crystal; space group; system; method; remark; defect's formation energy in mid-gap, under the growth that favours it [eV]
ZnSiAs2; I-42d, #122; B-for-Si substitution; an ML model of the study of a defect (r²SCAN, against HSE06's band edges); further charges may be stable; 0.52